Ac4Al3CrO12 in Im-3m, no. 229 / ML-r2SCAN / optical dielectric constant calculated with r2SCAN 4.4
Ca4Ta2O9 in P-3c1 / ML-r2SCAN / optical dielectric constant calculated with r2SCAN 3.6
Ga7MnNd8O24 in P-1, no. 2 / ML-HSE06 / ε_inf 4.3
KS3U in Pnma, no. 62 / ML-PBEsol+U, on the structure from r2SCAN / ε_inf 8
MoO6SbSc in C2/c, no. 15 / ML-r2SCAN / ε_inf 5.7
BeCd3Se4 in P41212, no. 92 / ML-r2SCAN / ε_inf 6.3
Ga2InP3 in Cc, no. 9 / ML-r2SCANh / ε_inf 9
barium disilicate in C2/c, no. 15 / ML-HSE06 / ε_inf 2.5
SrAg3SnPt3AuF19 in P21/c / ML-r2SCAN / optical dielectric constant calculated with r2SCAN 3.7
GeK2PbSe4 in P3121, no. 152 / ML-r2SCANh / ε_inf 5.5
F6GdNaRb2 in P1, no. 1 / ML-r2SCAN / ε_inf 2.0
C16H12BrNO3 in P-1 / ML-HSE06 / ε_inf 3.1
O3SiV in R-3, no. 148 / ML-r2SCAN+U / ε_inf 4.2
AgSe4Tl2V in C2, no. 5 / ML-r2SCAN / optical dielectric constant calculated with r2SCAN 9
Ba5O21Si8 in Imm2, no. 44 / ML-r2SCAN / ε_inf 2.6
Ta2O5 in Cm / ML-HSE06 / ε_inf 4.4